According to ML-r²SCAN, a-TaSiHfOx (Ta:Si:Hf = 78:16:6) (remark: a learned potential made the glass) has a zero-frequency dielectric constant of 15.0.
At the ML-r2SCAN+rVV10 level, orthorhombic BaAg2(112) covered by cubic TiIr3(110) (remark: this method failed a lab check) shows a work of separation W_sep of 2.72 J/m².
According to ML-r²SCAN, orthorhombic LaTlSe3 (space group Pnma) has an electron effective mass of 0.46 m0.
At the ML-r2SCAN+rVV10 level, the (331) surface of cubic Pr2CuGe (space group Fm-3m) shows a workfunction of 3.07 eV.
At the ML-r2SCAN with HSE06 band edges level, ScAg on AlSb(110) (remark: this method failed a lab check) shows an n-type Schottky barrier of 0.70 eV.
At the ML-r2SCAN and HSE06 level, triclinic MnNb2O6 (space group P-1) shows a static dielectric constant κ of 18.9.
According to ML-r²SCAN, MgGa2 on Ge(110) has a specific interfacial energy of 0.57 J/m².
According to ML-r2SCAN with HSE06 band edges, oxygen on the phosphorus site (OP) in tetragonal SrZnPF (space group P4/nmm) (at the allowed chemical potentials that minimize its formation energy) (remark: further charges may be stable) has a ΔHf (EF = E_VBM + Eg/2) of 1.79 eV.
At the ML-r²SCAN level, monoclinic WRh6Pt (space group C2/m) shows a bulk modulus of 292 GPa.
According to ML-r2SCAN with HSE06 band edges, YPd3 on AlGaSb2(001) (remark: this method failed a lab check) has an n-type Schottky barrier of 0.43 eV.
According to ML-r²SCAN, cubic Ni24Ir5 (space group I-43m) has an E_form of 0.05 eV atom⁻¹.
At the ML-r²SCAN level, orthorhombic Th2Cu2In (space group Cmmm) shows an E_form of -0.30 eV atom⁻¹.